{"formula": "Ga2Ge3As2S11", "sg": "P1", "case": "I on S's site", "xc": "ML-hybrid DFT (HSE06)", "remark": "further charges may be stable", "(+1/0) donor level above the valence band [eV]": 1.52}
{"formula": "Pt3Ir/amorphous SiO2", "xc": "ML-DFT (r2SCAN)", "remark": "a learned potential made the glass; this method failed a lab check", "eWF [eV]": 5.12}